Ta–Ge–As–Sb glass (42 at.% Ta, 34 at.% Ge, 12 at.% As and 12 at.% Sb); ML-r2SCAN with HSE06's shift (remark: a learned potential made the glass; this method failed a lab check); estimated Tauc-plot optical bandgap: 2.00 eV
Pd<sub>2</sub>Au in P-3m1; ML-r²SCAN; plasma frequency ω<sub>p</sub>: 5.99 eV